Within ML-r²SCAN+rVV10 with HSE06 band edges, the point defect V_Li in LiSmSe2 [No. 22] (in the growth limit that most favours this defect) (remark: further charges may be stable) is found to have a formation energy ΔEf with the Fermi level at the center of the bandgap of 0.3 eV.

Within ML-r²SCAN with HSE06 band edges, the point defect Mg_Al in Al3Mo4O16F [No. 2] (in the growth limit that most favours this defect) (remark: further charges may be stable) is found to have a formation energy ΔEf with the Fermi level at the center of the bandgap of 0.9 eV.

The point defect P_Si in Si (silicon) [No. 63] (in the growth limit that most favours this defect) was studied in ML-r²SCAN with HSE06 band edges (remark: further charges may be stable), where its formation energy ΔEf with the Fermi level at the center of the bandgap equals 0.3 eV.

Within an ML model of the study of a defect (r²SCAN, against HSE06's band edges), the point defect Mo_Nb in ordered LiTa0.125Nb0.875O3 [No. 146] (remark: further charges may be stable) is found to have a defect formation energy E_f (EF at midgap, most favorable chemical potentials) of -1.4 eV.

Within ML-r²SCAN with HSE06 band edges, the point defect Y_Sr in Sr2CaWO6 [No. 14] (in the growth limit that most favours this defect) (remark: further charges may be stable) is found to have a formation energy ΔEf with the Fermi level at the center of the bandgap of -0.9 eV.

Within an ML model of the study of a defect (r²SCAN, against HSE06's band edges), the point defect Cl_i in Al2Ge2O7 [No. 15] (remark: further charges may be stable) is found to have a defect formation energy E_f (EF at midgap, most favorable chemical potentials) of 3.2 eV.

The point defect N_O in MgTe2O5 [No. 60] (in the growth limit that most favours this defect) was studied in ML-r²SCAN with HSE06 band edges (remark: further charges may be stable), where its formation energy ΔEf with the Fermi level at the center of the bandgap equals 2.5 eV.

Within ML-r²SCAN+rVV10 with HSE06 band edges, interstitial Ne in ZrMo2O8 [C2/m] (in the growth that favours it most) (remark: further charges may be stable) is found to have a formation energy ΔEf with the Fermi level at the center of the bandgap of 0.1 eV.

Within ML-r²SCAN+rVV10 with HSE06 band edges, the point defect F_Se in Ga4GeSb2Se [No. 121] (in the growth limit that most favours this defect) (remark: further charges may be stable) is found to have a formation energy ΔEf with the Fermi level at the center of the bandgap of 1.9 eV.

The point defect Zn_Y in Y2(CO3)3 (yttrium carbonate) [No. 199] (in the growth limit that most favours this defect) was studied in ML-r²SCAN with HSE06 band edges (remark: further charges may be stable), where its formation energy ΔEf with the Fermi level at the center of the bandgap equals 0.3 eV.

The point defect As_S in wurtz-stannite Li2CdSnS4 (in the growth limit that most favours this defect) was studied in ML-r²SCAN with HSE06 band edges (remark: further charges may be stable), where its formation energy ΔEf with the Fermi level at the center of the bandgap equals 1.8 eV.

Interstitial H in AlIn4Sb5 [I-4] was studied in an ML model of the study of a defect (r²SCAN+rVV10, against HSE06's band edges) (remark: further charges may be stable), where its defect formation energy E_f (EF at midgap, most favorable chemical potentials) equals 1.8 eV.